Estimates, from a fitted model

Each compound, then its ML-estimated energy gap [eV]
Ge0.02Pb0.98Se0.02Te0.98: 0.30
RbAgCl2: 4.09
Cu0.57Pb0.43MnO3: 1.17
Pr2Se0.1S0.9O2: 3.94
CsDyCdS3: 3.20
Cs2S0.98Se0.02: 3.23
Ag3TeF: 0.88
Ho4Ti(SO)4: 0.99
EuLi2SiSe4: 2.44
Sb0.08As1.92Se3: 1.80
Sr3Mo2N6: 1.70
Pr3MoCl3O6 (space group P6_3/m): 3.04
MnScCuO3: 3.28
MnCr3I11: 1.10
Zr0.56O0.44S3: 2.19
Y10Ga9S27: 2.89